| Compound | Symmetry | System | Method | Remark | Result |
|---|---|---|---|---|---|
| Cs8 O10 Pa1 Ta1 | I4 | - | ML-r2SCAN+rVV10 | - | r2SCAN-BTE orientationally averaged lattice thermal conductivity at room temperature in the isotopically pure limit 0.8 W m⁻¹ K⁻¹ |
| FeGe2O5 | Cmcm | - | ML-DFT-HSE06 | - | high-frequency dielectric constant ε∞ 3.7 |
| NbAu2/In2AsP(110) stack | - | - | ML-r2SCAN with HSE06 band edges | this method failed a lab check | φBn -0.1 eV |
| Br4 P2 (01-1) surface | P-1 | - | ML-r2SCAN+rVV10 | - | surface energy per unit area 0.1 J m-2 |
| melt-quenched amorphous Si0.59Mg0.41O0.58N0.68 | - | - | ML-r2SCAN with HSE06's shift | a learned potential made the glass; this method failed a lab check | estimated Eg (Tauc) 4.8 eV |
| melt-quenched amorphous In20Ta13Sb67 (at.%) | - | - | ML-r2SCAN+rVV10 | a learned potential made the glass | tensile modulus 43 GPa |
| Ir2 Mg1 Sr1 | P4/mmm | - | ML-DFT-r2SCAN | - | plasma frequency 5.9 eV |
| CoAl(110) on Ga2O3(100) (β-gallia structure) | - | - | ML-r2SCAN+rVV10 with HSE06 band edges | - | φBn 0.3 eV |
| Mg3 Pb3 Y2 | P63/mcm | neutral Vac_Y center, under yttrium-rich conditions | ML-DFT-r2SCAN | - | formation energy 2.2 eV |
| SnS | Pnma | Ge on S's site | ML-r2SCAN+rVV10 with HSE06 band edges | further charges may be stable | acceptor ionization energy (0/-1) 0.5 eV |
| Si1−xGex (x = 0.75)/gallium, strained to Si0.75Ge0.25 (001) | - | - | ML-HSE06 with spin–orbit coupling | this method failed a lab check | conduction band offset Ec(Ga) − Ec(Si0.25Ge0.75) 0.1 eV |
| melt-quenched amorphous SiO2–Al2O3–B2O3 (93 mol% SiO2, 5.3 mol% Al2O3, 1.6 mol% B2O3) | - | - | ML-r2SCAN with HSE06's shift | a learned potential made the glass; this method failed a lab check | estimated Eg (Tauc) 7.5 eV |